Task: estimate the ML-r²SCAN+rVV10 result for Mo3Se2S4 (No. 187) (remark: without LO-TO splitting).
Answer: highest zone-center phonon 462 cm⁻¹

Q: What does ML-r²SCAN give for BaSr12Ca3 (No. 123)?
A: The predicted band gap is 0.0 eV.

Task: estimate the ML-GGA-PBEsol result for the (010) facet of Li2Cd5O5 (No. 12).
Answer: surface energy 0.7 J/m²

Q: What does ML-DD-RSH-CAM give for the N_{Ge} defect in SrGe7N10 (No. 7) (remark: further charges may be stable)?
A: The transition level above valence band (+1/0) is 2.0 eV.

Q: What does ML-r²SCAN+rVV10 give for La3YBi5 (No. 193)?
A: The predicted band gap is 0.0 eV.

Q: What does ML-r²SCAN+rVV10 give for AgMg(110) deposited on SrO(001) (remark: this method failed a lab check)?
A: The work of separation is 0.8 J/m².

Q: What does an ML model of a dielectric-dependent hybrid with spin–orbit coupling give for NaSbO3/YSc0.5In0.5O3 on LSAT(001) (remark: this method failed a lab check)?
A: The hole barrier from the first layer into the second is -0.9 eV.

Q: What does ML-r²SCAN give for MgSn3GeO5 (No. 20) (remark: without LO-TO splitting)?
A: The highest zone-center phonon is 681 cm⁻¹.

Task: estimate the ML-HSE06 with spin–orbit coupling result for the junction between In0.5Al0.125Ga0.375As and GaSb, pseudomorphic on InP(001) (remark: this method failed a lab check).
Answer: electron barrier from the first layer into the second 0.8 eV

Q: What does ML-r²SCAN give for amorphous B71Ge29 oxide (remark: a learned potential made the glass)?
A: The static dielectric constant is 4.1.

Q: What does ML-HSE give for the Ni_{Sn} defect in Tl4SnO4 (No. 2) (remark: further charges may be stable)?
A: The transition level above valence band (0/-1) is 0.5 eV.

Task: estimate the ML-HSE result for SrBiO2I (Cmcm).
Answer: electronic permittivity 4.3

Task: estimate the ML-r²SCAN+rVV10 result for Bi2SSeI2 (No. 6).
Answer: predicted band gap 1.7 eV

Q: What does ML-HSE give for Eu2GaAlO6 (No. 14)?
A: The static dielectric constant is 20.

Q: What does ML-HSE give for KMn5Cl12 (No. 11)?
A: The predicted band gap is 0.1 eV.

Task: estimate the ML-r²SCAN result for TiMo2C3 (No. 166).
Answer: predicted band gap 0.0 eV